| compound | symmetry | theory | remark | highest zone-center phonon [cm⁻¹] |
|---|---|---|---|---|
| BaSr2In2O6 | #107 | ML-r2SCAN | without LO-TO splitting | 621 |
| Cd2AlWO6 | #199 | ML-r2SCAN+U | without LO-TO splitting | 842 |
| Y2CuSi3 | #191 | ML-r2SCAN | without LO-TO splitting | 474 |
| Cs3AlTlInGa2Sb6 | #2 | ML-r2SCAN+rVV10 | without LO-TO splitting | 282 |
| RbHf15Mn4N20 | #10 | ML-r2SCAN | without LO-TO splitting | 688 |
| AgInSiTe4 | #82 | ML-r2SCAN+rVV10 | without LO-TO splitting | 347 |
| CaMgCd2S4 | #7 | ML-r2SCAN | without LO-TO splitting | 346 |
| ErBO3 (erbium orthoborate) | #74 | ML-PBE0 | without LO-TO splitting | 1329 |
| ErScS3 | #62 | ML-r2SCAN | without LO-TO splitting | 366 |
| Y2ZnCo2O7 | #58 | ML-r2SCAN | without LO-TO splitting | 693 |
| Mn3V3In2C2 | #139 | ML-r2SCAN | without LO-TO splitting | 678 |
| Co3PuSnS2 | P4/mmm | ML-r2SCAN | without LO-TO splitting | 370 |
| Ca3Mn2NiSb2O16 | #65 | ML-r2SCAN+U | without LO-TO splitting | 762 |
| ordered ZnTe0.5Se0.5 | #2 | ML-r2SCAN+rVV10 | without LO-TO splitting | 216 |
| K4IrO4 | #12 | ML-r2SCAN | without LO-TO splitting | 701 |
| ScNbO4 (scandium niobate) | #119 | ML-r2SCAN | without LO-TO splitting | 771 |
| GaCrO4 | #70 | ML-r2SCAN+U | without LO-TO splitting | 944 |
| SrSi6P8 | #44 | ML-r2SCAN | without LO-TO splitting | 542 |
| BaCu2GeS4 | #152 | ML-r2SCAN+rVV10 | without LO-TO splitting | 398 |
| MgCd2NiO4 | #31 | ML-r2SCAN | without LO-TO splitting | 584 |
| Rh2ZrFe | #115 | ML-r2SCAN | without LO-TO splitting | 229 |
| Ca3Rh4Ga4 | #217 | ML-r2SCAN | without LO-TO splitting | 296 |
| MgRh2F8 | #12 | ML-r2SCAN+rVV10 | without LO-TO splitting | 628 |
| Ca2CdS3 | #164 | ML-r2SCAN | without LO-TO splitting | 308 |
| Zn9Hg3Te8Se3O | #9 | ML-r2SCAN | without LO-TO splitting | 366 |
| Zr2WO6 | P21/c | ML-r2SCANh | without LO-TO splitting | 777 |
| Li2Er3AgS6 | #113 | ML-r2SCAN+rVV10 | without LO-TO splitting | 373 |
| Mg10Ti3Ag2Te4 | #148 | ML-r2SCAN | without LO-TO splitting | 299 |
| Li5Y4Si4O16F | #166 | ML-r2SCAN | without LO-TO splitting | 1032 |
| CdFeAg2Ge2S6 | #4 | ML-r2SCAN | without LO-TO splitting | 384 |
| TaSN | P21/c | ML-HSE06 | without LO-TO splitting | 741 |
| NaZn2(SO3)Cl3 | Cmc21 | ML-r2SCAN+rVV10 | without LO-TO splitting | 1205 |